Machine-learning estimates, not calculations

Within estimated HSE, an iodine–iron defect pair (I_As–Fe_i) in c-BAs is found to have a binding energy for I_As[2+] + Fe_i[0] → (I_As–Fe_i)[2+] (> 0 is attractive) of 0.15 eV. An aluminum–sodium defect pair (Al_Hf–Na_Hf) in monoclinic HfO2 (P21/c, No. 14) was studied in surrogate HSE, where its binding energy for Al_Hf[−] + Na_Hf[3−] → (Al_Hf–Na_Hf)[4−] (> 0 is attractive) equals -0.1 eV. A niobium–fluorine defect pair (Nb_Mo–F_i) in 2H-MoS2 was studied in ML-predicted HSE, where its binding energy for n-type limit, EF = Ec (> 0 is attractive) equals -0.34 eV. Bi on Ge's site next to Te on Ge's site in diamond-cubic Ge (Fd-3m) was studied in ML-predicted HSE, where its binding energy for neutral pair from neutral constituents (> 0 is attractive) equals 0.33 eV. An aluminum–magnesium defect pair (Al_Si–Mg_Si) in diamond cubic Si (Fd-3m, No. 227) was studied in ML-predicted HSE, where its binding energy for Al_Si[−] + Mg_Si[+] + h⁺ → (Al_Si–Mg_Si)[+] (> 0 is attractive) equals 1.34 eV. An indium–silicon defect pair (In_Y–Si_Y) in cubic Y2O3 (Ia-3, No. 206) was studied in ML-estimated HSE, where its binding energy for In_Y[0] + Si_Y[+] → (In_Y–Si_Y)[+] (> 0 is attractive) equals 0.37 eV. A phosphorus–manganese defect pair (P_Al–Mn_i) in θ-Al2O3 (C2/m, No. 12) was studied in ML-HSE, where its binding energy for P_Al[2−] + Mn_i[0] → (P_Al–Mn_i)[2−] (> 0 is attractive) equals 1.8 eV. A boron-vacancy complex (B_C–V_C) in C (Fd-3m, No. 227) was studied in surrogate HSE, where its binding energy for EF = Ev + Eg/2 (> 0 is attractive) equals 1.92 eV.